Surrogate-model predictions

| formula | theory | remark | interface separation energy [J/m2] |
|---|---|---|---|
| Pd(111) (Fm-3m)/Co2B(110) (I4/mcm) junction | ML-estimated r2SCAN+rVV10 | - | 4.3 |
| CoAl2O4(100) (Fd-3m)/AlO2H(100) (Pnma) junction | ML-estimated r2SCAN+rVV10 | - | 1 |
| YZn(100) (Pm-3m)/PtS(101) (P4_2/mmc) junction | ML-estimated r2SCAN+rVV10 | this method failed a lab check: work of separation | 3.6 |
| Pnma SrTa2O6(100) on Pnma CaZrO3(001) | ML-estimated r2SCAN+rVV10 | - | 2.5 |